# Machine-learning estimates

Formula, Symmetry, Case, Functional, Ionization energy [eV]
NiMgAs2O6, P1, "(0 1 0) surface plane, from the bulk band edges", ML-hybrid DFT (HSE06), 7.5
CrBeO4, Cmcm, "(1 1 0) surface plane, from the bulk band edges", ML-hybrid DFT (HSE06), 10.6
InGdO3, P63/mmc, "(10-12) surface plane, from the bulk band edges", ML-DFT (r2SCAN), 6.4
YNaO2, R-3m, "(10-11) surface plane, from the bulk band edges", ML-DFT (r2SCAN), 4.7
Ca2Ge3O8, P21, "(1 0 0) surface plane, from the bulk band edges", ML-hybrid DFT (HSE06), 7.7
HgZnCe2K2Se6, C2/c, "(0 0 1) surface plane, from the bulk band edges", ML-hybrid DFT (HSE06), 4.8
K2Pd3O4, Immm, "(011) surface, from the bulk band edges", ML-hybrid DFT (HSE06), 4.0
Ca4Sb2O, I4/mmm, "(1 0 1) surface plane, from the bulk band edges", ML-r2SCAN+rVV10, 2.9
Ca2NO6H3, P-62m, "(20-21) surface plane, from the bulk band edges", ML-hybrid DFT (HSE06), 7.3
Ga2InScS6, P31, "(11-20) surface plane, from the bulk band edges", ML-hybrid DFT (HSE06), 7.0
FeLiO2, Pnma, "(1 1 0) surface plane, from the bulk band edges", ML-hybrid DFT (HSE06), 6.5
BaSr2Bi2, P-3m1, "(0001) surface, from the bulk band edges", ML-hybrid DFT (HSE06), 3.0
CdSr3S4, Pmn21, "(1 1 0) surface plane, from the bulk band edges", ML-DFT (r2SCAN), 5.0
ZnMgS2, I-42d, "(1 1 0) surface plane, from the bulk band edges", ML-hybrid DFT (HSE06), 7.0
C6H3B3F9K3, P-1, "(0 0 1) surface plane, from the bulk band edges", ML-r2SCAN+rVV10, 6.7
C3H5N4NaO6, P21/c, "(1 0 0) surface plane, from the bulk band edges", ML-r2SCAN+rVV10, 6.6
SnCdAs2, I-42d, "(1 1 0) surface plane, from the bulk band edges", ML-hybrid DFT (HSE06), 5.2
Zn2Sn2Sb3P, C2, "(100) surface, from the bulk band edges", ML-r2SCAN+rVV10, 4.7
AgAlMn2Na5F14, P-1, "(1 0 1) surface plane, from the bulk band edges", ML-r2SCAN+rVV10, 5.1
Zn2LiBS4, P-1, "(1 0 -1) surface plane, from the bulk band edges", ML-DFT (r2SCAN), 6.1
SrRh2As4O14, P-1, "(-1 1 2) surface plane, from the bulk band edges", ML-DFT (r2SCAN), 6.7
VLaO4, C2221, "(0 4 1) surface plane, from the bulk band edges", ML-DFT (r2SCAN), 7.4
RbSbO2, C2/c, "(0 1 0) surface plane, from the bulk band edges", ML-hybrid DFT (HSE06), 4.2
Mg4Sr6H5N5, R-3m, "(0001) surface plane, from the bulk band edges", ML-DFT (r2SCAN), 3.5
TaBa3Sb3O, Pnma, "(1 0 0) surface plane, from the bulk band edges", ML-hybrid DFT (HSE06), 3.6
LiGaO2, R-3m, "(01-12) surface, from the bulk band edges", ML-hybrid DFT (HSE06), 8.0
C2O2Cl2, Pbca, "(1 1 1) surface plane, from the bulk band edges", ML-hybrid DFT (HSE06), 7.8
GaH2P3O10·2H2O, P2/c, "(1 1 0) surface plane, from the bulk band edges", ML-hybrid DFT (HSE06), 9.2
BaCu2HfSe4, I222, "(010) surface, from the bulk band edges", ML-hybrid DFT (HSE06), 5.4
PaNaCsBr6, P-31c, "(10-10) surface plane, from the bulk band edges", ML-r2SCAN+rVV10, 4.6
BaScNbO6, P2/c, "(010) surface, from the bulk band edges", ML-hybrid DFT (HSE06), 6.4
AgRb2Cl3, Pnma, "(2 1 0) surface plane, from the bulk band edges", ML-hybrid DFT (HSE06), 6.2